orthorhombic AgTl2LiTe2 (space group Ibam); ML-r2SCAN+rVV10; shear modulus of elasticity: 11 GPa